ML-r2SCAN meta-GGA gives Bi1 La2 Mn3 Pd6(010) in Cm, No. 8 a mean of the two principal surface stresses (tension positive) of 1.0 N/m.

ML-r2SCAN meta-GGA gives N4 Rh1 Sc3(112) in Immm, No. 71 a mean of the two principal surface stresses (tension positive) of 2.5 N/m.

ML-r2SCAN meta-GGA predicts that rhodium metal(110) in I41/amd, No. 141 has a mean of the two principal surface stresses (tension positive) of 2.2 N/m.

ML-r²SCAN+rVV10 gives Br1 Cl1 Cs1(001) in I4/mmm, No. 139 a mean of the two principal surface stresses (tension positive) of 0.1 N/m.

ML-r2SCAN meta-GGA predicts that Cl3 La4 N1 S3(11-22) in P63mc, No. 186 has a mean of the two principal surface stresses (tension positive) of 0.3 N/m.

ML-r2SCAN meta-GGA predicts that Al2 Cu4 Ge3 S2 Te8(001) in P-1, No. 2 has a mean of the two principal surface stresses (tension positive) of 0.2 N/m.

ML-r²SCAN+U gives potassium tetrafluoroscandate(10-1) in P21/c, No. 14 a mean of the two principal surface stresses (tension positive) of 0.4 N/m.

ML-r2SCAN meta-GGA predicts that the (011) surface of La6Cr2Ga9AgRu6 in Pc has a mean of the two principal surface stresses (tension positive) of 1.2 N/m.

ML-r2SCAN meta-GGA predicts that Hf2 N1 Th2(01-12) in P-3m1, No. 164 has a mean of the two principal surface stresses (tension positive) of 1.7 N/m.

ML-r2SCAN meta-GGA gives nickel monosilicide(10-10) in P63/mmc, No. 194 a mean of the two principal surface stresses (tension positive) of 0.2 N/m.

ML-r2SCAN meta-GGA predicts that Ac1 Au1 O3(010) in Pbcm, No. 57 has a mean of the two principal surface stresses (tension positive) of 0.8 N/m.

ML-r2SCAN meta-GGA gives Hf1 Mg4 Nb6(01-12) in R-3m, No. 166 a mean of the two principal surface stresses (tension positive) of 1.3 N/m.

ML-r2SCAN meta-GGA gives the (10-11) surface of FeGeO3 in P-31m a mean of the two principal surface stresses (tension positive) of 0.4 N/m.

ML-r2SCAN meta-GGA gives Bi1 S2 V4(130) in Cmcm, No. 63 a mean of the two principal surface stresses (tension positive) of 0.7 N/m.

ML-r2SCAN meta-GGA predicts that Ca4 In2 N1(001) in I41/amd, No. 141 has a mean of the two principal surface stresses (tension positive) of 0.7 N/m.

ML-r2SCAN meta-GGA gives the (110) surface of Ni3CuN in Pm-3m a mean of the two principal surface stresses (tension positive) of 1.9 N/m.

ML-r²SCAN+rVV10 gives the (110) surface of ThSe in Pm-3m a mean of the two principal surface stresses (tension positive) of 1.6 N/m.

ML-r2SCAN meta-GGA predicts that Bi4 O8 Sr1(10-1) in P-1, No. 2 has a mean of the two principal surface stresses (tension positive) of 0.3 N/m.

ML-r2SCAN meta-GGA predicts that Gd8 O8 Zr3(100) in C2/m, No. 12 has a mean of the two principal surface stresses (tension positive) of 0.7 N/m.

ML-r2SCAN meta-GGA predicts that Mg2 Te2 Tl1(021) in Cmcm, No. 63 has a mean of the two principal surface stresses (tension positive) of 0.3 N/m.

ML-r2SCAN meta-GGA gives Pd1 Sn1 Y1(001) in Pnma, No. 62 a mean of the two principal surface stresses (tension positive) of 1.4 N/m.

ML-r2SCAN meta-GGA predicts that the (100) surface of Bi2Al4O9 in Pbam has a mean of the two principal surface stresses (tension positive) of -0.2 N/m.

ML-r2SCAN meta-GGA gives Ir2 Sr5(100) in C2/c, No. 15 a mean of the two principal surface stresses (tension positive) of 0.7 N/m.

ML-r²SCAN+rVV10 predicts that Al2 Cu1 Ga1(100) in P-4m2, No. 115 has a mean of the two principal surface stresses (tension positive) of 1.6 N/m.